Provenance: each value below was estimated by a machine-learned model emulating the named method, and none was calculated or measured. Some random noise has been added.

Result for a Mo-vacancy complex (MoGe–VGe) in α-Ge, ML-estimated HSE06 hybrid DFT level, binding energy (positive if they attract) (between neutral defects): 1.8 eV.
Question: For a single Pt interstitial at the boundary between Si3Ge (001) and a film of Al2O3 (remark: an idealized interface; a learned potential made the glass), what is the bulk-to-interface transfer energy (dopant energy at the best interface site minus that in the semiconductor) in ML-estimated r2SCAN meta-GGA? Answer: about -2.6 eV.
According to ML-estimated HSE06 hybrid DFT, the binding energy (positive if they attract) (between neutral defects) for a chlorine–chlorine defect pair (Cl_S–Cl_S) in zinc-blende SZn (F-43m, no. 216) equals 0.8 eV.
With exchange and correlation described by ML-estimated HSE06 hybrid DFT, the overall binding energy for a vacant site bordered by one Bi and one Te in substitutional positions in diamond cubic silicon (remark: all defects neutral) is about 4.78 eV.
In the ML-estimated r2SCAN meta-GGA description of the Eu/Ge (001) interface with a single Si atom replacing Ge (remark: an idealized interface), the segregation energy (final minus initial energy as the dopant leaves the semiconductor interior for the best interface site) is about -0.07 eV.
With ML-estimated HSE06 hybrid DFT, the E<sub>bind</sub> (neutral pair from neutral constituents, positive if bound) for As on O's site next to Sn on La's site in hexagonal La2O3 (P-3m1) is about 3.75 eV.
